compound & symmetry & system & functional & result \\
\hline
MgBr2F8 & P4/mcc & - & ML-hybrid DFT (HSE06) & estimated band gap 4.84 eV \\
Ca3La(CN2)2F5 & Cm & calcium vacancy migration, ion charge: 2, path: the easiest & ML-HSE06 on a learned potential's paths & migration energy 0.86 eV \\